Surrogate-model predictions (not simulated directly):

ScNiPdSn (F-43m) / ML-r2SCAN, quasi-harmonic to first order / r²SCAN orientation-averaged coefficient of linear thermal expansion at 300 K: 15.5 ppm/K
Pd3Re on amorphous ZrO2 / ML-r²SCAN (remark: a learned potential made the glass; this method failed a lab check) / effective gate work function φ_m,eff: 4.56 eV